# Estimates from a network trained on simulations for known or invented materials

* TiN(100)/Sc2Te3(001) stack: ML-r2SCAN+rVV10 with HSE06 band edges (remark: this method failed a lab check) n-type barrier height 0.15 eV
* monoclinic InWO3 in P2_1/c, (011)-oriented surface: ML-r²SCAN electron work function 4.15 eV
* KNaNb2Br8O2 in P1: ML-HSE predicted band-gap energy 2.71 eV
* NdSF(001) on a Ge(110) substrate, fit 2: ML-r2SCAN+rVV10 (remark: this method failed a lab check) ideal work of separation 0.79 J/m^2
* a-S-Se-In-Te (28 at.% Se, 22 at.% In and 10 at.% Te, balance S): ML-r2SCAN+rVV10 (remark: a learned potential made the glass) modulus of elasticity 25.3 GPa
* Co-B-Nb metallic glass (7 at.% B and 3 at.% Nb, balance Co): ML-r²SCAN (remark: a learned potential made the glass; the modulus is about 15% above a fully relaxed glass's) modulus of elasticity 160 GPa
* Cd(0001)/ScPO4(100) (zircon structure) interface: ML-r2SCAN+rVV10 (remark: this method failed a lab check) ideal work of separation 0.41 J/m^2
* trigonal SiO2 in P3_221, substitutional S on the O site (SO): ML-HSE (remark: further charges may be stable) (+1/0) thermodynamic transition level above the valence band edge 1.41 eV
* monolayer InSe on Os(0001): ML-r2SCAN+rVV10 Wad (unrelaxed) 2.15 J/m^2
* tetragonal Y5Mg2Te in I4/mcm, Mg–Te antisite pair, charge: 0: ML-r²SCAN energy cost of swapping two nearby atoms 0.76 eV
* Co(0001)/SrF2(111) (fluorite structure) interface: ML-r2SCAN+rVV10 with HSE06 band edges n-type barrier height 3.45 eV
* Li5TaO5 in C2/m, Ni on Li's site: ML-r2SCAN with HSE06 band edges (remark: further charges may be stable) (+1/0) thermodynamic transition level above the valence band edge 3.54 eV
* RbCrAs2O7 in P2/c, (10-1) surface, from the bulk band edges: ML-r2SCAN+U IP 6.68 eV
* tetragonal ThZrBi in I4/mmm, (101)-oriented surface: ML-r2SCAN+rVV10 surface formation energy 1.49 J/m^2
* rhombohedral CaMnTi8(PO4)12 in R-3: ML-HSE predicted band-gap energy 3.88 eV
* Sr3Ti3Co3Bi3W2O24 in P3m1: ML-r²SCAN K0 143 GPa
* rhombohedral AlSiTe3 in R-3, carriers: holes: ML-HSE06 with spin-orbit coupling where it matters, averaged at 300 K, over all directions HSE06 mean hole effective mass mh* 0.55 m_e
* monoclinic C20H15BrO3S in P2_1: ML-r2SCAN+rVV10 electron band mass 8.0 m_e
* Zr3O4H4 in P2/c: ML-HSE predicted band-gap energy 1.36 eV
* tetragonal Zr4NbN5 in I4/m: ML-r²SCAN free-carrier plasma frequency 7.12 eV
* Ti3Sn2B4Pd2Au14 in P4mm: ML-r²SCAN ΔHf -0.19 eV atom⁻¹
* Gd6NbAl10CrSi15 in Ibam: ML-r²SCAN modulus of elasticity in shear 60 GPa
* monoclinic Sn3Bi3PbI6Br11 in P2/c: ML-r2SCAN+rVV10 electron band mass 0.58 m_e
* cubic BaCo2NiB2 in Fm-3m: ML-r²SCAN predicted band-gap energy 0.00 eV